Estimates, from a fitted model

For each compound: ML-estimated lattice constant a [ångströms]; ML-estimated thermal conductivity [W/(m K)]; ML-estimated enthalpy of formation [eV/atom]; ML-estimated bulk modulus [GPa]
Tb$_2$Al$_6$Si$_{3.76}$Ge$_{0.24}$Au (space group R$\bar{3}$m) 4.129, 23.5, -0.48, 90
Gd1 Li1 Si1 (space group P$\bar{6}$2m) 6.40, 3.22, -0.65, 60
H1 N1 Sr2 (space group R$\bar{3}$m) 5.278, 2.75, -0.74, 48.3
Cu$_{0.52}$Cd$_{0.48}$Cr$_2$Se$_4$ (space group Fd$\bar{3}$m) 11.14, 2.28, -0.68, 78
Lu0.1Y1.88Ti0.97Al1.05 (space group Fm-3m) 5.820, 6.8, -0.30, 64
Na3P0.9Ge0.1 (space group P63/mmc) 5.221, 1.65, -0.45, 25.6
Pb$_{0.84}$Bi$_{0.16}$ (space group P6$_3$/mmc) 5.164, 13.3, -0.03, 40.2
Cu4 Nd8 O21 Sr5 (space group I4/m) 7.09, 2.17, -3.0, 127
ZrAl$_{1.4775}$B$_{0.4925}$ (space group P6/mmm) 4.039, 36.9, -0.67, 127
Ca1 Fe2 (space group P6$_3$/mmc) 6.095, 14.7, 0.06, 77
Zn$_{2.5}$Fe$_{0.4}$Ge$_{0.5}$As$_{0.6}$ (space group P6/mmm) 8.23, 6.8, -0.12, 78
C1 Mn1 Ni3 (space group Pm$\bar{3}$m) 3.683, 13.1, -0.04, 175
Nb6Si7Pd16 (space group Fm-3m) 9.70, 5.6, -0.63, 192
Tb0.7Y0.3RhIn5 (space group P4/mmm) 4.581, 44.2, -0.51, 78
K$_2$ZnBr$_{3.68}$Cl$_{0.32}$H$_4$O$_2$ (space group P4$_2$/mnm) 9.16, 0.72, -1.4, 15.2
BaSm$_{1.6}$Bi$_{0.4}$PdO$_5$ (space group P4/mbm) 7.46, 1.47, -2.7, 130